Surrogate-model predictions

TaN(10$\bar{1}$0) [P$\bar{6}$m2]/IrP$_3$(100) [Im$\bar{3}$]
functional: ML-r²SCAN+rVV10
remark: this method failed a lab check: work of separation
interface separation energy: 0.75 J m⁻²

Os(0001)–VSi$_2$(0001) (C40 type) interface
functional: ML-r²SCAN+rVV10
remark: this method has passed no lab check, and failed one on pairs that react
work of interfacial separation per unit area: 5.04 J m⁻²

I41/amd Mo2N(001) on R-3m KBiS2(10-14)
functional: ML-r²SCAN+rVV10
remark: this method failed a lab check: work of separation
interface separation energy: 1.66 J m⁻²

PtSe$_2$(0001) [P$\bar{3}$m1]/Ca$_4$Sb$_2$O(001) [I4/mmm]
functional: ML-r²SCAN+rVV10
remark: this method failed a lab check: work of separation
interface separation energy: 0.59 J m⁻²

PdCoO$_2$(01$\bar{1}$2) [R$\bar{3}$m]/Pd$_2$B(101) [Pnnm]
functional: ML-r²SCAN+rVV10
interface separation energy: 1.88 J m⁻²

TiN(100) [Fm$\bar{3}$m]/Li$_2$PdO$_2$(001) [Immm]
functional: ML-r²SCAN+rVV10
remark: this method failed a lab check: work of separation
interface separation energy: 1.53 J m⁻²

Re(10$\bar{1}$1) [P6$_3$/mmc]/BaS$_3$(101) [P$\bar{4}$2$_1$m]
functional: ML-r²SCAN+rVV10
remark: this method failed a lab check: work of separation
interface separation energy: 2.69 J m⁻²

Ag(001)–C-terminated Ti$_3$AlC(001) (antiperovskite type) interface
functional: ML-r²SCAN+rVV10
remark: this method has passed no lab check, and failed one on pairs that react
work of interfacial separation per unit area: 2.03 J m⁻²

TaNi$_3$(100) [Pmmn]/HoHg(111) [Pm$\bar{3}$m]
functional: ML-r²SCAN+rVV10
interface separation energy: 3.19 J m⁻²

P63/mcm Hf5Si3(10-10) on Cmc21 Sr2Nb2O7(010)
functional: ML-r²SCAN+rVV10
remark: this method failed a lab check: work of separation
interface separation energy: 2.67 J m⁻²

Cmcm YGe3(021) on P-3m1 MgO2H2(0001)
functional: ML-r²SCAN+rVV10
remark: this method failed a lab check: work of separation
interface separation energy: 0.38 J m⁻²

Re(0001) on TiSi(001) (FeB structure)
functional: ML-r²SCAN+rVV10
remark: this method has passed no lab check, and failed one on pairs that react
work of interfacial separation per unit area: 4.22 J m⁻²